# ML estimates

ML-r2SCAN meta-GGA predicts that SrW on amorphous SiO2 (remark: a learned potential made the glass; this method failed a lab check) has an effective work function of 2.90 eV.

ML-r2SCAN meta-GGA predicts that K3NaO9Pu2 (P-3m1, #164) has an electronic permittivity of 4.37.